Estimates, from a fitted model

Table. ML-estimated Debye temperature [K].
Ag2.36Ga0.64: 210
CeAu4Pb2 (Cmmm): 137
LuFeGe (lutetium iron germanide): 292
Re$_{0.22}$Ta$_{0.78}$ intermetallic: 294
Zr$_{2}$In$_{2}$Te$_{7}$ (zirconium indium telluride): 162
Mn$_{2.66}$Rh$_{4.9}$Ni$_{0.1}$B$_{2}$ (manganese rhodium nickel boride): 363
Gd$_{0.65}$Ce$_{0.35}$Ni$_{3}$ intermetallic: 301
SrAuSn3: 183